Machine-learning estimates for materials that may not exist:

[ML-r²SCAN+rVV10 with HSE06 band edges] In(101) on Al2O3(100) (β-gallia structure): electron barrier = 2.4 eV
[ML-DFT-r2SCAN] (131)-oriented Mg3MoN3 surface [Cmcm, #63]: surface energy = 1.2 J/m²